Learned estimates of DFT results for real and hypothetical materials (not simulated directly):

ML-HSE06 on a learned potential's paths predicts that O vacancy hopping in SnTi2O6 (#193) (ion charge: -2, path: the easiest) has a migration barrier of 1.04 eV. ML-r2SCAN+U on a learned potential's paths gives interstitial Fe (Fe_i) diffusion in Fe18Cd5O32 (#160) (ion charge: 1, path: the easiest) a migration barrier of 1.33 eV. ML-r2SCAN on a learned potential's paths predicts that Si vacancy hopping in Au2YbSi3 (#191) (path: the easiest) has a migration barrier of 0.67 eV. ML-r2SCAN on a learned potential's paths gives Zn vacancy hopping in Cd2Zn3Se3S2 (#4) (ion charge: 2, path: the easiest) a migration barrier of 1.15 eV. ML-HSE06 on a learned potential's paths gives interstitial Pt (Pt_i) diffusion in Sc2Pt2O7 (#74) (ion charge: 1, path: the easiest) a migration barrier of 1.19 eV. ML-r2SCAN on a learned potential's paths predicts that N vacancy hopping in Hf2Sc6N7 (#225) (path: the easiest) has a migration barrier of 4.08 eV. ML-r2SCAN on a learned potential's paths gives interstitial La (La_i) diffusion in RhAg2La3 (#65) (path: the easiest) a migration barrier of 0.31 eV. ML-r2SCAN+rVV10 on a learned potential's paths predicts that interstitial Si (Si_i) diffusion in lead hexafluorosilicate (#2) (ion charge: 2, path: the easiest) has a migration barrier of 1.20 eV. ML-HSE06 on a learned potential's paths gives interstitial Cu (Cu_i) diffusion in copper niobate (#55) (ion charge: 2, path: the easiest) a migration barrier of 0.89 eV. ML-r2SCAN on a learned potential's paths gives Pd migration by the interstitial mechanism in LaPdO2 (R-3m) (charge: 1, path: the easiest) a migration barrier of 0.52 eV. ML-HSE06 on a learned potential's paths predicts that O migration by the vacancy mechanism in LaAlO3 (Pnma) (charge: -2, path: the easiest) has a migration barrier of 0.45 eV. ML-r2SCAN on a learned potential's paths gives interstitial C (C_i) diffusion in InIrY2C (#123) (path: the easiest) a migration barrier of 1.00 eV. ML-r2SCAN on a learned potential's paths gives P vacancy hopping in P3Si (#115) (path: the easiest) a migration barrier of 0.68 eV. ML-r2SCAN on a learned potential's paths gives Zr vacancy hopping in RhZr2B6 (#147) (path: the easiest) a migration barrier of 3.87 eV. ML-HSE06 on a learned potential's paths predicts that O vacancy hopping in ZrPtSr2O6 (#14) (ion charge: -2, path: the easiest) has a migration barrier of 1.13 eV. ML-HSE06 on a learned potential's paths predicts that Zn vacancy hopping in ZnPoTeSe2 (#160) (ion charge: 2, path: the easiest) has a migration barrier of 0.96 eV. ML-r2SCAN+U on a learned potential's paths predicts that interstitial Li (Li_i) diffusion in CoLiSiGeO6 (#15) (ion charge: 1, path: the easiest) has a migration barrier of 0.48 eV. ML-r2SCAN on a learned potential's paths predicts that Si vacancy hopping in RuSi2 (#70) (path: the easiest) has a migration barrier of 0.47 eV. ML-r2SCAN on a learned potential's paths predicts that interstitial O (O_i) diffusion in Cd2OSe (#122) (path: the easiest) has a migration barrier of 0.86 eV. ML-r2SCAN on a learned potential's paths predicts that interstitial Si (Si_i) diffusion in Sm6Ga6Si3Ru5 (#63) (path: the easiest) has a migration barrier of 1.13 eV. ML-r2SCAN+U on a learned potential's paths gives Ag vacancy hopping in InNiAg2F7 (#44) (ion charge: 1, path: the easiest) a migration barrier of 0.22 eV. ML-r2SCAN on a learned potential's paths predicts that Mg vacancy hopping in Mg3Ge (#115) (path: the easiest) has a migration barrier of 0.29 eV. ML-HSE06 on a learned potential's paths predicts that interstitial La (La_i) diffusion in CuBiLa2S5 (#62) (ion charge: 2, path: the easiest) has a migration barrier of 1.44 eV. ML-r2SCAN on a learned potential's paths predicts that S vacancy hopping in Nb4LaS3 (#55) (path: the easiest) has a migration barrier of 2.17 eV.